Predictions of a model fitted to DFT (not calculations)

ML-r2SCAN+rVV10 run on a-Ta2O5-B2O3-P2O5 (45 mol% B2O3 and 6 mol% P2O5, balance Ta2O5) (remark: a learned potential made the glass) finished: Young's modulus = 68 GPa
ML-r2SCAN+rVV10 run on Ba(110) on TiO2(110) (rutile structure) (remark: this method failed a lab check) finished: interface separation energy = 2.39 J m⁻²
ML-r2SCAN meta-GGA run on Hf4 Mg1 S8 in I-4 finished: bulk modulus = 65 GPa
ML-DFT (PBEsol) run on Hf4 O1 Sn1 in P2_1/c finished: enthalpy of formation = -1.06 eV per atom
ML-r2SCAN+rVV10 with HSE06 band edges run on Al(001)/M′-fergusonite-structured YTaO4(−111) finished: n-type Schottky barrier = 1.17 eV
ML-r2SCAN+rVV10 run on C10H8ZnN6S2 in Cmce finished: hole mass = 5.4 m0
ML-HSE06 hybrid DFT run on BaTiSi3O9 in P-6c2 finished: high-frequency dielectric constant = 2.98
ML-r2SCAN with HSE06 band edges run on C4 Ge1 Mn2 Sn1 in Pmn2_1, C vacancy (remark: further charges may be stable) finished: (0/+) level relative to the valence band maximum = 0.49 eV
ML-r2SCAN+rVV10 with HSE06 band edges run on K2SeBr6 in P4/mnc, As on Br's site (remark: further charges may be stable) finished: acceptor ionization energy (-/0) = 1.68 eV
an ML model of a dielectric-dependent hybrid + SOC run on β-Al1.25In0.5Ga0.25O3–β-Ga1.5In0.5O3 heterointerface, coherently strained to (−201)-oriented β-AlGaO3 (remark: this method failed a lab check) finished: conduction band offset (β-In0.5Ga1.5O3 relative to β-Al1.25In0.5Ga0.25O3) = -0.79 eV
ML-r2SCAN on a learned potential's paths run on Al1 Br2 S1 Sc4 in P2/m, S vacancy hopping, path: the easiest finished: diffusion energy barrier = 2.57 eV
ML-r2SCAN meta-GGA run on Br9 F3 Mo1 Rh2 in P6_3/mmc (remark: without LO-TO splitting) finished: top zone-centre optical mode = 527 1/cm